Learned estimates of DFT results for known or invented materials (not simulated directly)

crystal & symmetry & system & functional & result \\
\hline
AgCu4BaO8 & I-4m2 & (001) surface & ML-r2SCAN meta-GGA & r²SCAN ΔE_ads(F) 0.83 eV \\
silver bismuth selenide (AgBiSe2) & C2/c & (010)-oriented surface & ML-RPBE & DFT (RPBE) adsorption energy for O* 1.95 eV \\